Surrogate-model predictions

With estimated r2SCAN, we obtain for As on interstitial sites, q = +1 in 4H-SiC a migration energy of 2.31 eV.
With ML-predicted HSE06, we obtain for the nearest-neighbour configuration of W substituting for Hf and substitutional B on the Hf site in monoclinic HfO2 (remark: shallow levels aren't counted) a -1/-2 ionization level above the VBM of 4.97 eV.